Approximate values: calculated results with some random noise added.

With the approximate r2SCAN functional, the grain-boundary segregation free energy ΔG_seg for B in Ru at 750 K works out to -1.4 eV.
Here the grain-boundary segregation free energy ΔG_seg for a solid solution of palladium in nickel at a temperature of 550 K is given by approximate r2SCAN as about -0.28 eV.
Using approximate r2SCAN, we find that the grain-boundary segregation free energy ΔG_seg for Pb in Ni at 900 K is -0.87 eV.
We report the approximate r2SCAN grain-boundary segregation free energy ΔG_seg for a solid solution of tin in nickel at a temperature of 400 K as -0.75 eV.
Estimated grain-boundary segregation free energy ΔG_seg for a solid solution of oxygen in tantalum at a temperature of 400 K (approximate r2SCAN): about -1.6 eV.
